Values estimated by a neural network for materials that may not exist (not calculations)

an ML model of a dielectric-dependent hybrid with spin–orbit coupling run on junction between CaSnO3 and SrTiO3, (001) orientation, at the in-plane lattice constant of Ba0.5Sr0.5Hf0.75Ti0.25O3 (remark: this method failed a lab check) finished: CBO (SrTiO3 relative to CaSnO3) = -0.17 eV
an ML model of a dielectric-dependent hybrid with spin–orbit coupling run on junction between CaxPb1−xGeO3 (x = 0.5) and PbTixGe1−xO3 (x = 0.25), (001) orientation, at the in-plane lattice constant of LaSc0.5In0.5O3 (remark: this method failed a lab check) finished: CBO (PbTi0.25Ge0.75O3 relative to Ca0.5Pb0.5GeO3) = 0.96 eV
an ML model of a dielectric-dependent hybrid with spin–orbit coupling run on junction between Ba0.5Ca0.5Hf0.25Ti0.75O3 and PbSnO3, (001) orientation, at the in-plane lattice constant of KTaO3 (remark: this method failed a lab check) finished: CBO (PbSnO3 relative to Ba0.5Ca0.5Hf0.25Ti0.75O3) = 0.12 eV
an ML model of a dielectric-dependent hybrid with spin–orbit coupling run on junction between β-Al1.25In0.5Ga0.25O3 and β-(AlxIn1−x)2O3 (x = 0.75), (010) orientation, at the in-plane lattice constant of β-AlIn0.25Ga0.75O3 (remark: this method failed a lab check) finished: CBO (β-Al1.5In0.5O3 relative to β-Al1.25In0.5Ga0.25O3) = 0.44 eV
an ML model of a dielectric-dependent hybrid with spin–orbit coupling run on junction between LaxY1−xLuO3 (x = 0.5) and SrxPb1−xHfO3 (x = 0.5), (001) orientation, at the in-plane lattice constant of SrSnO3 (remark: this method failed a lab check) finished: CBO (Sr0.5Pb0.5HfO3 relative to La0.5Y0.5LuO3) = -2.09 eV
an ML model of a dielectric-dependent hybrid with spin–orbit coupling run on junction between La0.5Bi0.5Al0.75Sc0.25O3 and LaxBi1−xGaO3 (x = 0.5), (001) orientation, at the in-plane lattice constant of AgTaO3 (remark: this method failed a lab check) finished: CBO (La0.5Bi0.5GaO3 relative to La0.5Bi0.5Al0.75Sc0.25O3) = 0.29 eV
an ML model of a dielectric-dependent hybrid with spin–orbit coupling run on junction between β-(AlxIn1−x)2O3 (x = 0.75) and β-Al0.25In0.25Ga1.5O3, (001) orientation, at the in-plane lattice constant of β-Al0.5Ga1.5O3 (remark: this method failed a lab check) finished: CBO (β-Al0.25In0.25Ga1.5O3 relative to β-Al1.5In0.5O3) = -0.78 eV
an ML model of a dielectric-dependent hybrid with spin–orbit coupling run on junction between β-Al0.75In0.5Ga0.75O3 and β-(AlxGa1−x)2O3 (x = 0.625), (010) orientation, at the in-plane lattice constant of β-Al0.75In0.5Ga0.75O3 (remark: this method failed a lab check) finished: CBO (β-Al1.25Ga0.75O3 relative to β-Al0.75In0.5Ga0.75O3) = 1.17 eV
an ML model of a dielectric-dependent hybrid with spin–orbit coupling run on junction between KNbO3 and BaxPb1−xTiO3 (x = 0.5), (001) orientation, at the in-plane lattice constant of LaScO3 (remark: this method failed a lab check) finished: CBO (Ba0.5Pb0.5TiO3 relative to KNbO3) = 0.31 eV
an ML model of a dielectric-dependent hybrid with spin–orbit coupling run on junction between PbSnO3 and PbZrO3, (001) orientation, at the in-plane lattice constant of SrHf0.5Sn0.5O3 (remark: this method failed a lab check) finished: CBO (PbZrO3 relative to PbSnO3) = 0.74 eV
an ML model of a dielectric-dependent hybrid with spin–orbit coupling run on junction between β-(AlxGa1−x)2O3 (x = 0.25) and β-Al1.25In0.5Ga0.25O3, (010) orientation, at the in-plane lattice constant of β-AlGaO3 (remark: this method failed a lab check) finished: CBO (β-Al1.25In0.5Ga0.25O3 relative to β-Al0.5Ga1.5O3) = -0.20 eV
an ML model of a dielectric-dependent hybrid with spin–orbit coupling run on junction between PbHfxGe1−xO3 (x = 0.5) and PbZrxTi1−xO3 (x = 0.5), (001) orientation, at the in-plane lattice constant of PbTiO3 (remark: this method failed a lab check) finished: CBO (PbZr0.5Ti0.5O3 relative to PbHf0.5Ge0.5O3) = 0.13 eV